Neural-network predictions:

tetragonal Rh9Ir2Cu [P4/mmm], (100) facet by ML-DFT (r2SCAN) => E_surf 2.56 J m⁻²